These calculated values have been blurred a little, so none is exact

Calculations on a complex of barium in place of one hafnium atom and a Ti_Hf substitution in baddeleyite-type HfO2 with approximate HSE06 (remark: the host may rearrange around Ba_Hf–Ti_Hf(0); the host may rearrange around Ba_Hf(0)) yield a neutral complex dissociation energy of 0.99 eV. Calculations on the Hf_Al-Y_Al complex in alpha-Al2O3 (R-3c) with approximate HSE06 yield an energy released by the reaction Hf_Al(0) + Y_Al(0) → Hf_Al–Y_Al(0) of 0.33 eV.